Estimates from a network trained on simulations for possibly hypothetical materials

[ML-DFT-r2SCAN] Zr2TiNi (P4/mmm): C66 = 35.5 GPa
[ML-DFT-r2SCAN] LaTmSiTeO4 (P-1): C66 = 42.3 GPa
[ML-DFT-r2SCAN] Zn3Fe5C9O17 (Fddd): C66 = 20.0 GPa
[ML-DFT-r2SCAN] ordered Zr2Si2.25Ge0.75Pd2 (Cmcm, No. 63): C66 = 85.7 GPa
[ML-DFT-r2SCAN] Ni3Mo2Co (P4/mmm): C66 = 59.7 GPa
[ML-DFT-r2SCAN] RbNi3 (I-4m2): C66 = 24.3 GPa
[ML-r2SCAN+rVV10] Nb2NiSe4S2 (C2/m, No. 12): C66 = 9.2 GPa
[ML-r2SCAN+U] V3SbAs2O15 (P1): C66 = 40.0 GPa
[ML-r2SCAN+rVV10 and r2SCAN] SrCa3Si3Te4 (Immm): C66 = 24.0 GPa
[ML-r2SCAN+rVV10] Bi3PS3 (P21/m): C66 = 23.4 GPa
[ML-DFT-r2SCAN] Ag2RhPd3 (Cmmm, No. 65): C66 = 50.2 GPa
[ML-DFT-r2SCAN] YbAgRh (Pnma, No. 62): C66 = 39.1 GPa